Estimated by a model fitted to DFT

[ML-r2SCAN+rVV10] Pm-3m VRh3(110) on Ia-3 Y2O3(110) (remark: this method failed a lab check: work of separation): work of separation = 2.6 J/m²
[ML-r2SCAN+rVV10] Fm-3m MgSe(100) on a R-3m RbLaS2(10-11) substrate: work of separation = 0.3 J/m²
[ML-r2SCAN+rVV10] Cmc2_1 Ge2ON2(110) on a C2/c BiO2(100) substrate: work of separation = 1.75 J/m²
[ML-r2SCAN+rVV10] Fm-3m ErAs(100) on an I4/mcm Pt3Ge(101) substrate: work of separation = 2.24 J/m²
[ML-r2SCAN+rVV10] Cmcm V2B3(111) on Fm-3m Ir(111): work of separation = 4.57 J/m²
[ML-r2SCAN+rVV10] Fd-3m Pd13Te3(111) on a Pm-3m Fe4N(111) substrate: work of separation = 3.54 J/m²
[ML-r2SCAN+rVV10] Fm-3m AcH2(110) on Fd-3m YNi2(110): work of separation = 1.97 J/m²
[ML-r2SCAN+rVV10] P63mc AlN(11-20) on C2/c SnNb2O6(100): work of separation = 1.2 J/m²
[ML-r2SCAN+rVV10] Pm-3m RuAl(100) on a P6_3/mmc Ho(10-11) substrate: work of separation = 4.69 J/m²
[ML-r2SCAN+rVV10] Pnma NiGe(101) on a F-43m CuCl(110) substrate (remark: this method failed a lab check: work of separation): work of separation = 1.35 J/m²
[ML-r2SCAN+rVV10] I4/mmm In(101) on an I4/mmm Rb2CaH4(001) substrate (remark: this method failed a lab check: work of separation): work of separation = 0.45 J/m²
[ML-r2SCAN+rVV10] Pm-3m TmAu(110) on an I4/mmm TiAl3(001) substrate: work of separation = 2.64 J/m²
[ML-r2SCAN+rVV10] Fm-3m CoSi2(111) on a P6_3/mmc Re(10-11) substrate: work of separation = 4.7 J/m²
[ML-r2SCAN+rVV10] Im-3m Ta(100) on a P6_3/mmc TlInS2(0001) substrate (remark: this method failed a lab check: work of separation): work of separation = 0.85 J/m²
[ML-r2SCAN+rVV10] Pm-3m FeNi3(111) on P6/mmm TaB2(10-11): work of separation = 4.33 J/m²
[ML-r2SCAN+rVV10] Pnma CuSbS2(100) on Pnma BiCuS2(100): work of separation = 0.68 J/m²